Learned estimates of DFT results for real and hypothetical materials (not first-principles results).

Calculations on CaTiO₃(100) with a Ni(001) overlayer with ML-r²SCAN+rVV10 with HSE06 band edges yield an electron barrier of 0.25 eV. Calculations on tetragonal Li₃Al₁₂Fe₂CoNi₁₂Sn₆ (P4/nmm) with ML-DFT-r2SCAN yield a bulk modulus of 103 GPa. Calculations on CoFe3N4 (P-43m) with ML-DFT-r2SCAN yield a formation energy of -0.04 eV per atom. With ML-r²SCAN with HSE06's shift, we obtain for amorphous Ga89Y11 oxynitride with 6% N (remark: a learned potential made the glass; this method failed a lab check) a predicted Tauc gap of 3.48 eV.